Machine-learning estimates, not calculations

{"compound": "m-HfO2", "system": "C occupying one Hf site next to an interstitial Na atom", "method": "ML-predicted HSE06", "remark": "shallow levels aren't counted", "ε(+3/+2) − E_V [eV]": 0.15}